crystal  space group  method  reflectivity at 633 nm [%]
Pt2CuZn  #166  ML-r2SCAN  62.2